Datasheet — bismuth selenide chloride (BiSeCl)
ML-estimated band gap ........ 1.43 eV